Estimated by a model fitted to DFT

{"compound": "P4/mmm TiAl(001) on Fm-3m SrS(100)", "method": "estimated r2SCAN+rVV10", "remark": "this method failed a lab check: work of separation", "ideal work of separation (W_sep) [J m-2]": 1.19}
{"compound": "trirutile MgTa2O6(100)/tetragonal YPO4(110)", "method": "estimated r2SCAN+rVV10", "ideal work of separation (W_sep) [J m-2]": 1.67}
{"compound": "β-WP2(111)/hexagonal BN(0001)", "method": "estimated r2SCAN+rVV10", "remark": "this method failed a lab check: work of separation", "ideal work of separation (W_sep) [J m-2]": 0.32}
{"compound": "hexagonal Tm(0001)/rhombohedral Al2O3(01-12)", "method": "estimated r2SCAN+rVV10", "remark": "this method failed a lab check: work of separation", "ideal work of separation (W_sep) [J m-2]": 2.12}
{"compound": "orthorhombic Sr2Nb2O7(010)/tetragonal ZnSiAs2(101)", "method": "estimated r2SCAN+rVV10", "ideal work of separation (W_sep) [J m-2]": 0.48}
{"compound": "hexagonal Co(10-11)/rhombohedral RbLuO2(0001)", "method": "estimated r2SCAN+rVV10", "remark": "this method failed a lab check: work of separation", "ideal work of separation (W_sep) [J m-2]": 0.59}
{"compound": "tetragonal PdHg(101)/trigonal ZrTe2(0001)", "method": "estimated r2SCAN+rVV10", "ideal work of separation (W_sep) [J m-2]": 0.8}
{"compound": "monoclinic TaTe2(20-1)/D022 NbGa3(101)", "method": "estimated r2SCAN+rVV10", "ideal work of separation (W_sep) [J m-2]": 1.1}
{"compound": "fcc Pt(110)/tetragonal AgGaS2(101)", "method": "estimated r2SCAN+rVV10", "remark": "this method failed a lab check: work of separation", "ideal work of separation (W_sep) [J m-2]": 2.21}
{"compound": "interface between Cu(111) and SrMoO3(110)", "method": "estimated r2SCAN+rVV10", "remark": "this method has passed no lab check, and failed one on pairs that react", "separation work [J m-2]": 1.4}
{"compound": "cubic Fe(110)/trigonal CaMg2As2(0001)", "method": "estimated r2SCAN+rVV10", "remark": "this method failed a lab check: work of separation", "ideal work of separation (W_sep) [J m-2]": 1.45}
{"compound": "Im-3m V(100) on Pm-3m CsAu(110)", "method": "estimated r2SCAN+rVV10", "remark": "this method failed a lab check: work of separation", "ideal work of separation (W_sep) [J m-2]": 1.52}
{"compound": "orthorhombic HfSi(110)/orthorhombic IrGe(001)", "method": "estimated r2SCAN+rVV10", "ideal work of separation (W_sep) [J m-2]": 3.15}
{"compound": "W(110) on VN(001) (rock salt structure)", "method": "estimated r2SCAN+rVV10", "remark": "this method has passed no lab check, and failed one on pairs that react", "separation work [J m-2]": 2.9}
{"compound": "Pm-3m ZrIr3(100) on P3121 IrGe4(10-10)", "method": "estimated r2SCAN+rVV10", "ideal work of separation (W_sep) [J m-2]": 4.27}
{"compound": "tetragonal BaTiO3(110)/tetragonal CuGaSe2(110)", "method": "estimated r2SCAN+rVV10", "ideal work of separation (W_sep) [J m-2]": 1.11}
{"compound": "fcc Pt(111)/tetragonal SrTiN2(001)", "method": "estimated r2SCAN+rVV10", "remark": "this method failed a lab check: work of separation", "ideal work of separation (W_sep) [J m-2]": 1.54}
{"compound": "cubic NiAl(110)/1:2 ordered perovskite Ba3MgNb2O9(11-20)", "method": "estimated r2SCAN+rVV10", "remark": "this method failed a lab check: work of separation", "ideal work of separation (W_sep) [J m-2]": 1.38}
{"compound": "cubic Cs2PtCl6(111)/rhombohedral Sb2Te3(0001)", "method": "estimated r2SCAN+rVV10", "ideal work of separation (W_sep) [J m-2]": 0.23}
{"compound": "cubic ThN(100)/cubic CsCl(100)", "method": "estimated r2SCAN+rVV10", "remark": "this method failed a lab check: work of separation", "ideal work of separation (W_sep) [J m-2]": 0.52}
{"compound": "orthorhombic PtGe2(101)/monoclinic HfSe3(001)", "method": "estimated r2SCAN+rVV10", "remark": "this method failed a lab check: work of separation", "ideal work of separation (W_sep) [J m-2]": 0.62}
{"compound": "hexagonal YCu5(0001)/cubic AcH2(110)", "method": "estimated r2SCAN+rVV10", "ideal work of separation (W_sep) [J m-2]": 1.58}
{"compound": "cubic LuS(100)/orthorhombic PdS2(001)", "method": "estimated r2SCAN+rVV10", "remark": "this method failed a lab check: work of separation", "ideal work of separation (W_sep) [J m-2]": 1.78}
{"compound": "fcc Al(111)/monoclinic NbAs2(20-1)", "method": "estimated r2SCAN+rVV10", "ideal work of separation (W_sep) [J m-2]": 1.8}
{"compound": "L12 NbIr3(111)/tetragonal MoO2(100)", "method": "estimated r2SCAN+rVV10", "ideal work of separation (W_sep) [J m-2]": 2.44}
{"compound": "rock-salt LiF(100)/orthorhombic GeS(100)", "method": "estimated r2SCAN+rVV10", "ideal work of separation (W_sep) [J m-2]": 0.32}
{"compound": "Fm-3m Co2MnGa(110) on P-4m2 InGaP2(100) [zincblende (110)]", "method": "estimated r2SCAN+rVV10", "remark": "this method failed a lab check: work of separation", "ideal work of separation (W_sep) [J m-2]": 2.44}
{"compound": "P42/mnm MoO2(101) on I-42d CuAlSe2(103)", "method": "estimated r2SCAN+rVV10", "remark": "this method failed a lab check: work of separation", "ideal work of separation (W_sep) [J m-2]": 1.62}
{"compound": "orthorhombic Pd2B(101)/trigonal AlPO4(10-10)", "method": "estimated r2SCAN+rVV10", "remark": "this method failed a lab check: work of separation", "ideal work of separation (W_sep) [J m-2]": 0.83}
{"compound": "trigonal CaMg2Bi2(0001)/cubic Li3Sb(111)", "method": "estimated r2SCAN+rVV10", "ideal work of separation (W_sep) [J m-2]": 1.22}
{"compound": "interface between W(110) and C49-structured TiSi2(010)", "method": "estimated r2SCAN+rVV10", "remark": "this method has passed no lab check, and failed one on pairs that react", "separation work [J m-2]": 5.18}
{"compound": "tetragonal Cu2CdSnS4(103)/pyrochlore Ca2Ta2O7(100)", "method": "estimated r2SCAN+rVV10", "ideal work of separation (W_sep) [J m-2]": 0.74}